Machine-learning estimates:

ZrTiS6 (space group P-1) (carriers: electrons) was studied in ML-HSE06 with spin-orbit coupling where it matters, over all directions, where its conduction-band effective mass equals 0.89 m_e. AlNbMoO₆ (space group P-31m, No. 162) was studied in ML-r²SCAN+rVV10, where its conduction-band effective mass equals 2.02 m_e. LaSb3Se6 (space group P-1) was studied in ML-HSE06 with spin-orbit coupling where it matters, over all directions, where its conduction-band effective mass equals 0.51 m_e. Within ML-r²SCAN+rVV10, Bi₂Ga₄O₈(O₂) (space group P2₁/c, No. 14) is found to have a conduction-band effective mass of 1.86 m_e.